Estimates, from a fitted model

# ML-estimated shear modulus μ [gigapascals]; ML-estimated formation enthalpy [eV/atom]; ML-estimated Debye θ [kelvins]; ML-estimated linear thermal expansion coefficient [10⁻⁶/K]
Mg2B2Se5 | 19.2 -0.78 238 12.8
TiZnCo2Sb2 | 56 -0.39 331 11.8
VSi | 113 -0.52 651 10.1
Zn0.74Fe0.18Mg0.04Mn0.04Al1.99O4 | 102 -3.05 742 6.4
Ni0.96Nb0.04O (R-3m) | 87 -1.32 587 10.9
orthorhombic NaYb2InSi2 (No. 62) | 27.5 -0.52 230 17.2
TiZnSb2Pt2 | 46.2 -0.71 253 9.7
cubic CdNi2Sb2Te (No. 216) | 36.4 -0.27 241 13.8
Ti2BS | 110 -1.25 651 8.7
Ti0.15Nb0.85C0.964 | 210 -0.77 803 7.6
Hf4AlC3 | 136 -0.96 479 7.4
Si2RuGe (F-43m) | 78 -0.26 422 10.0
triclinic Ca2As6S11 (No. 1) | 15.2 -0.62 238 18.1
Ag2MgGeTe4 | 13.7 -0.31 170 6.8
Sr3Sb2Ge2 | 23.9 -0.82 223 15.3
YSi2C2 | 90 -0.48 611 8.2
Cs3CaBr2F11 | 8.2 -2.24 163 38.4
HoRu2.7Fe0.3C | 100 -0.34 366 7.9
ScTi3C | 71 -0.47 502 8.2
ScNbIr2Sb2 | 71 -0.86 297 7.5
Mn2TeO7 | 105 -1.57 602 5.8
Ta4NC3 | 206 -0.85 542 7.3
Rb6NbTlAs4 | 8.3 -0.53 138 29.2
TeN2 | 16.0 0.69 214 24.0
SrPr2Al2O7 | 106 -3.60 570 9.5
Zr2SnSi0.01C0.99 | 80 -0.89 409 8.4
Ti2Ga0.02In0.98Co2 | 68 -0.36 390 11.5
Zr0.25Hf0.75MoFe | 69 -0.20 315 7.8
AsNbSn | 64 -0.45 320 10.9
Be3Y2SiO8 | 93 -3.46 704 7.3
CuDy0.2Sc0.8 | 38.2 -0.25 312 15.0
LiCaF3 | 44.1 -3.82 548 25.4